Surrogate-model predictions

Formula	Space group	System	Theory	Fermi-level-dependent binding energy at the valence band's top [eV]
4H-SiC	P63mc	complex of Mg substituting for Si and an extra, interstitial N atom	surrogate HSE06	1.56